ML-r²SCAN+rVV10 gives Rb₂LiGaI₄ (No. 10) a hole density of states mass of 3.21 m_e.
ML-r²SCAN+rVV10 and r²SCAN gives ordered ZnTe₀.₂₅Se₀.₇₅ (No. 25) a largest longitudinal g of 4 mV m/N.
ML-r²SCAN gives Ag2PtS2 (Cmc21) a birefringence of 0.515.
ML-HSE06 gives SrBiCuS3 (P21/m) an estimated least direct gap of 1.97 eV.
ML-r²SCAN gives Hf₈Ti₄₂VZn₂In₇ (No. 38) a states at the Fermi level of 0.86 per eV per atom.
ML-r²SCAN gives Sc₃Mn₂Al₈Ga₃Fe₈ (No. 119) a hydrostatic bulk modulus of 107 GPa.
ML-r²SCAN gives Au2Cu2Mg (P4/mbm) a unscreened plasma energy of free electrons of 6.79 eV.
ML-r²SCAN gives Pt₂CuAu (No. 12) an interband ε2 (3 eV) of 10.7.